amorphous Ti65Ga24Ta11 oxide was studied in ML-r2SCAN+rVV10 (remark: a learned potential made the glass), where its Young's modulus equals 115 GPa. the Sr-Zn-Ag-Rh compound Sr$_{14}$Zn$_7$Ag$_7$Rh in #25 was studied in ML-r2SCAN, where its phonon-limited resistivity at 300 K equals 50 μΩ cm. The (0001) face of Hf-Os-Ag compound Hf$_2$Os$_3$Ag in #166 was studied in ML-r2SCAN, where its adsorption energy of S by r2SCAN equals -2.47 eV. amorphous Si10Sb9Te81 was studied in ML-HSE06 (remark: a learned potential made the glass), where its predicted gap without tail states equals 1.27 eV.